Estimates from a network trained on simulations for possibly hypothetical materials (not simulated directly).

| Formula | Functional | Remark | Result |
|---|---|---|---|
| Ga0.9375Al0.0625Sb/Hg0.1875Mg0.8125Se0.875Te0.125 heterojunction, coherently strained to (110)-oriented GaSb | ML-HSE06 + SOC | this method failed a lab check | valence band step from Hg0.1875Mg0.8125Se0.875Te0.125 to Al0.0625Ga0.9375Sb 1.8 eV |
| Zn0.875Mg0.125O/Mg0.125Cd0.0625Zn0.8125O heterojunction, coherently strained to (10−10)-oriented ZnO | ML-HSE06 + SOC | this method failed a lab check | valence band step from Mg0.125Cd0.0625Zn0.8125O to Mg0.125Zn0.875O 0.0 eV |
| In0.1875Al0.8125P/Al0.625Ga0.375As on GaAs(001) | ML-HSE06 + SOC | this method failed a lab check | valence band step from Al0.625Ga0.375As to In0.1875Al0.8125P -0.5 eV |
| AlSb/InSb0.0625As0.9375 heterojunction, coherently strained to (001)-oriented InP | ML-HSE06 + SOC | this method failed a lab check | valence band step from InAs0.9375Sb0.0625 to AlSb 0.2 eV |